| Compound | Space group | System | Method | Remark | (0/−) level relative to the valence band maximum [eV] |
|---|---|---|---|---|---|
| In2Ca3N4 | No. 15 | calcium-on-indium antisite | ML-r2SCAN with HSE06 band edges | further charges may be stable | 0.36 |
| CaRbF3 | No. 221 | fluorine self-interstitial | ML-HSE06 | further charges may be stable | 2.12 |
| ordered InAs0.875P0.125 | No. 216 | magnesium-on-indium substitution | ML-HSE06 | further charges may be stable | 0.03 |
| V2Zn2SiSe4S3 | I-4 | N on Si's site | ML-r2SCAN with HSE06 band edges | further charges may be stable | 1.19 |
| Mg2FCl3 | No. 166 | missing fluorine atom | ML-r2SCAN+rVV10 with HSE06 band edges | further charges may be stable | 5.95 |
| Sc2O2S | No. 194 | bismuth-on-scandium substitution | ML-r2SCAN with HSE06 band edges | further charges may be stable | 2.79 |
| Al4SiO8 | C2/m | Bi on O's site | ML-HSE06 | further charges may be stable | 4.37 |
| ordered Mg0.5Cd0.5Te | No. 160 | nickel-on-magnesium substitution | ML-r2SCAN+rVV10 with HSE06 band edges | further charges may be stable | 1.45 |
| CsAsSe2 | No. 61 | fluorine-on-selenium substitution | ML-HSE06 | further charges may be stable | 1.15 |
| AgYSe2 | No. 19 | oxygen-on-selenium substitution | ML-HSE06 | further charges may be stable | 2.07 |
| PdYSb | No. 216 | tin-on-antimony substitution | ML-r2SCAN with HSE06 band edges | further charges may be stable | 0.02 |
| CaSb2 | No. 96 | chromium-on-antimony substitution | ML-DD-RSH-CAM | further charges may be stable | 0.53 |
| ordered AlAs0.5P0.5 | No. 115 | magnesium-on-aluminum substitution | ML-r2SCAN with HSE06 band edges | further charges may be stable | 0.18 |
| Cu2ZnGeTe4 | I-4 | Ni on Zn's site | ML-r2SCAN+rVV10 with HSE06 band edges | further charges may be stable | 0.36 |
| CdAg2SiTeS3 | No. 8 | nitrogen-on-tellurium substitution | ML-r2SCAN+rVV10 with HSE06 band edges | further charges may be stable | 0.11 |
| ZnMg2P2 | No. 122 | germanium-on-phosphorus substitution | ML-DD-RSH-CAM | further charges may be stable | 0.75 |
| Sb4(As2Se6)3 | P21/c | Se vacancy | ML-DD-RSH-CAM | further charges may be stable | 1.41 |
| ReCsOF6 | No. 14 | fluorine self-interstitial | ML-r2SCAN with HSE06 band edges | further charges may be stable | 2.86 |
| ZnCuTlGeTe4 | No. 82 | missing copper atom | ML-r2SCAN+rVV10 with HSE06 band edges | further charges may be stable | 0.02 |
| BrCuCl | R-3 | Cu vacancy | ML-DD-RSH-CAM | further charges may be stable | 1.64 |
| BaSe3 | No. 113 | oxygen-on-selenium substitution | ML-DD-RSH-CAM | further charges may be stable | 1.62 |
| ZnBe2Se3 | Cc | Li on Zn's site | ML-HSE06 | further charges may be stable | 0.10 |
| BaCdSe2 | Pnma | Se vacancy | ML-DD-RSH-CAM | further charges may be stable | 2.44 |
| LaVO4 | I41/amd | Pt on V's site | ML-HSE06 | further charges may be stable | 2.88 |
| GaCdCuS3 | No. 8 | magnesium-on-gallium substitution | ML-r2SCAN with HSE06 band edges | further charges may be stable | 0.14 |
| Rh2MgO4 | No. 227 | rhodium-on-magnesium antisite | ML-r2SCAN with HSE06 band edges | further charges may be stable | 2.69 |
| Ba6La2HfO12 | Fm-3m | Hf on Ba's site | ML-HSE06 | further charges may be stable | 2.28 |
| CaGa2As2 | R-3m | C on As's site | ML-r2SCAN with HSE06 band edges | further charges may be stable | 0.00 |
| Sn2RuNiNb2 | No. 122 | indium-on-tin substitution | ML-r2SCAN with HSE06 band edges | further charges may be stable | 0.00 |
| TiTlS4 | No. 14 | titanium-on-sulfur antisite | ML-HSE06 | further charges may be stable | 1.13 |
| PrRbSe2 | No. 166 | praseodymium-on-selenium antisite | ML-HSE06 | further charges may be stable; 4f levels left out | 2.51 |
| SnGe7Si16S48 | No. 5 | oxygen-on-sulfur substitution | ML-r2SCAN+rVV10 with HSE06 band edges | further charges may be stable | 2.93 |